| Crystal | Method | Valence offset (film less substrate) [eV] |
|---|---|---|
| La$_{2}$Hf$_{2}$O$_{7}$ (110) (Fd-3m) with a CdSe (110) (F-43m) overlayer | ML-r²SCAN+rVV10 with HSE06 band edges | 1.54 |
| Bi$_{12}$SiO$_{20}$ (110) (I23) with a LiZnN (110) (F-43m) overlayer | ML-r²SCAN+rVV10 with HSE06 band edges | 1.62 |
| SnO$_{2}$ (100) (P4$_{2}$/mnm) with a CaB$_{2}$O$_{4}$ (001) (Pbcn) overlayer | ML-r²SCAN+rVV10 with HSE06 band edges | 0.64 |
| BeTe (100) (F-43m) with a KLuS$_{2}$ (0001) (R-3m) overlayer | ML-r²SCAN+rVV10 with HSE06 band edges | 1.31 |
| SiC$_{2}$N$_{4}$ (110) (Pn-3m) with an YF$_{3}$ (010) (Pnma) overlayer | ML-r²SCAN+rVV10 with HSE06 band edges | -3.36 |
| Bi$_{4}$Te$_{3}$ (10-14) (R-3m) with a CdSe (111)A (F-43m) overlayer | ML-r²SCAN+rVV10 with HSE06 band edges | -1.21 |
| ZnO (11-20) (P6$_{3}$mc) with a MnTe (10-12) (P6$_{3}$/mmc) overlayer, coincidence cell 2 | ML-r²SCAN+rVV10 with HSE06 band edges | 2.45 |
| R-3m Th3N4(0001) on F-43m GaAs(111)B | ML-r²SCAN+rVV10 with HSE06 band edges | -0.50 |
| InI (010) (Cmcm) with a MoS$_{2}$ (0001) (R3m) overlayer, coincidence cell 2 | ML-r²SCAN+rVV10 with HSE06 band edges | -0.90 |
| AgInTe$_{2}$ (110) (I-42d) with a BaS (100) (Fm-3m) overlayer | ML-r²SCAN+rVV10 with HSE06 band edges | -1.25 |
| Fm-3m BaS(100) on Pm-3m SrTiO3(100), fit 4 | ML-r²SCAN+rVV10 with HSE06 band edges | 1.47 |
| Pa-3 RuSe2(100) on Cc BiScO3(010) | ML-r²SCAN+rVV10 with HSE06 band edges | 1.22 |
| BiOI (001) (P4/nmm) with a Te (10-10) (P3$_{1}$21) overlayer | ML-r²SCAN+rVV10 with HSE06 band edges | 2.25 |
| C (110) (Fd-3m) with a NbBO$_{4}$ (110) (I4$_{1}$/amd) overlayer | ML-r²SCAN+rVV10 with HSE06 band edges | -2.07 |
| Pnna GeAsSe(001) on Fm-3m GeTe(100) | ML-r²SCAN+rVV10 with HSE06 band edges | -1.71 |
| P213 RuSi(110) on Pmc21 AlInN2(100) [wurtzite (11-20)] | ML-r²SCAN+rVV10 with HSE06 band edges | 1.91 |
| Fe$_{2}$Se$_{3}$ (110) (Cmc2$_{1}$) with a SiC (110) (F-43m) overlayer | ML-r²SCAN+rVV10 with HSE06 band edges | -0.76 |
| Bi$_{2}$O$_{3}$ (010) (P2$_{1}$/c) with a SrN$_{2}$O$_{6}$ (100) (Pa-3) overlayer | ML-r²SCAN+rVV10 with HSE06 band edges | -2.98 |
| Ga$_{2}$AsP (112) (P-4m2) [zincblende (110)] with a CaF$_{2}$ (110) (Fm-3m) overlayer | ML-r²SCAN+rVV10 with HSE06 band edges | -5.76 |
| Te (10-10) (P3$_{1}$21) with a HfS$_{2}$ (0001) (P-3m1) overlayer | ML-r²SCAN+rVV10 with HSE06 band edges | -1.75 |
| P21/c La2SiO5(10-1) on Cmc21 Si2N2O(110) | ML-r²SCAN+rVV10 with HSE06 band edges | -0.69 |
| Sr$_{2}$SnS$_{4}$ (010) (Ama2) with a BaB$_{2}$Se$_{6}$ (001) (Cmce) overlayer | ML-r²SCAN+rVV10 with HSE06 band edges | -0.20 |
| Bi$_{2}$O$_{2}$Se (112) (I4/mmm) with a WS$_{2}$ (0001) (P6$_{3}$/mmc) overlayer, coincidence cell 2 | ML-r²SCAN+rVV10 with HSE06 band edges | -0.11 |
| RbO (011) (Immm) with an AlAsO$_{4}$ (0001) (P3$_{1}$21) overlayer, coincidence cell 2 | ML-r²SCAN+rVV10 with HSE06 band edges | -3.91 |